Surrogate-model predictions

{"compound": "NbAu2 (11-20) [P6/mmm] on a Rh (111) [Fm-3m] substrate", "method": "surrogate r2SCAN+rVV10", "W_sep [J/m^2]": 4.44}
{"compound": "Ni3Sn4 (100) [C2/m] on a Pd7Se4 (010) [P2_12_12] substrate", "method": "surrogate r2SCAN+rVV10", "W_sep [J/m^2]": 2.79}